Estimated by a model fitted to DFT

{"compound": "4H-SiC", "system": "Al atom occupying a C site next to an extra, interstitial N atom", "method": "estimated HSE06", "binding energy (attraction positive) for Al_C(-1) + N_i(0) → Al_C–N_i(-1) [eV]": 0.35}
{"compound": "α-Al2O3", "space_group": "R-3c", "system": "W on Al's site next to Y on Al's site", "method": "surrogate HSE06", "neutral-state association energy [eV]": 0.21}